Rough figures, taken from calculations and perturbed at random

Q: What does approximate HSE06 give for an Al-on-Zr substitution in ordered Hf0.5Zr0.5O2 in No. 7 (compositionally ordered alloy)?
A: The transition level above valence band (0/-1) is 1.31 eV.